Predictions of a model fitted to DFT (not calculations):

KMg2AlAgS5 (space group P-1); ML-r²SCAN and r²SCAN+rVV10; static dielectric constant 10.0
Ni3FeIrO6 (space group C2/c); ML-r²SCAN+U and HSE06; static dielectric constant 13.3